According to ML-r2SCAN+rVV10, a Ti<sub>3</sub>AlN(111)/NbAu<sub>2</sub>(11-20) stack (remark: this method failed a lab check) has a work per unit area to separate the interface into two free surfaces of 4.78 J m⁻².
According to ML-r2SCAN+rVV10, amorphous W79Sn14Zr7 oxide (remark: a learned potential made the glass) has a Young modulus of 43.5 GPa.